Surrogate-model predictions

Task: estimate the ML-HSE06 result for the v_O–Cᵢ complex in alpha-aluminium oxide [R-3c].
Answer: binding energy for v_O• + Cᵢ× ⇌ (v_O-Cᵢ)• (positive if bound) 2.97 eV

Q: What does ML-predicted HSE06 give for the Cuᵢ–Oᵢ complex in 4H-carborundum [P6₃mc]?
A: The binding energy for neutral pair from neutral constituents (positive if bound) is 0.89 eV.

Task: estimate the estimated HSE06 result for the Se_O–Naᵢ complex in A-lanthanum(III) oxide.
Answer: binding energy for Se_O× + Naᵢ′ ⇌ (Se_O-Naᵢ)′ (positive if bound) 0.44 eV

Q: What does ML-HSE06 give for the Be_Hf–Y_Hf complex in monoclinic hafnium dioxide [P2₁/c]?
A: The binding energy for Be_Hf• + Y_Hf• ⇌ (Be_Hf-Y_Hf)•• (positive if bound) is 1.32 eV.